- amorphous Sr13.2Si10.2Mg10.2Al9O57.4: ML-DFT (r2SCAN) (remark: a learned potential made the glass) formation energy E_f -3.11 eV per atom
- amorphous Ge31Sb15Se54: ML-r2SCAN+D3 (remark: a learned potential made the glass) formation energy E_f -0.14 eV per atom
- amorphous Si23.3Sc9.9La3.6Y2.8O39.3N21.2: ML-DFT (r2SCAN) (remark: a learned potential made the glass) formation energy E_f -2.54 eV per atom
- amorphous Ta/La-doped SiO2 (12 cation % Ta and 10 cation % La): ML-DFT (r2SCAN) (remark: a learned potential made the glass) formation energy E_f -3.00 eV per atom
- amorphous Si46Al26Sc20Y8 oxynitride with 12% N: ML-DFT (r2SCAN) (remark: a learned potential made the glass) formation energy E_f -2.94 eV per atom
- amorphous (Ge0.64Ti0.36)O2: ML-DFT (r2SCAN) (remark: a learned potential made the glass) formation energy E_f -2.42 eV per atom
- amorphous Y20Si9.1Al6.4Ti2.3O62.3: ML-DFT (r2SCAN) (remark: a learned potential made the glass) formation energy E_f -3.45 eV per atom
- amorphous Si22.1Mg12.2Y3.8O62: ML-DFT (r2SCAN) (remark: a learned potential made the glass) formation energy E_f -3.02 eV per atom
- amorphous Si23.1Mg19.7O40.1N17.2: ML-DFT (r2SCAN) (remark: a learned potential made the glass) formation energy E_f -2.32 eV per atom
- amorphous Ge15Sn12Ga7Te66: ML-r2SCAN+D3 (remark: a learned potential made the glass) formation energy E_f -0.05 eV per atom
- amorphous Ta41As41Al11Mg7 oxynitride with 17% N: ML-DFT (r2SCAN) (remark: a learned potential made the glass) formation energy E_f -2.28 eV per atom
- amorphous Si13.5Ta10.2Al7Ti5.9O40.6N22.8: ML-DFT (r2SCAN) (remark: a learned potential made the glass) formation energy E_f -2.24 eV per atom